# Output of a DFT surrogate for known or invented materials

KBr(001) (rock salt structure) covered by Pt(001) by ML-r²SCAN+rVV10 with HSE06 band edges → electron injection barrier 2.7 eV
MgO(110) (rock salt structure) covered by Na(110) by ML-r²SCAN+rVV10 with HSE06 band edges → electron injection barrier 2.4 eV
BeO(10−10) (wurtzite structure) covered by Cr(110) by ML-r²SCAN+rVV10 with HSE06 band edges → electron injection barrier 5.0 eV
Ti(0001) on Ti-ended PbTiO3(100) (tetragonal perovskite structure) by ML-r²SCAN+rVV10 with HSE06 band edges → electron injection barrier 0.2 eV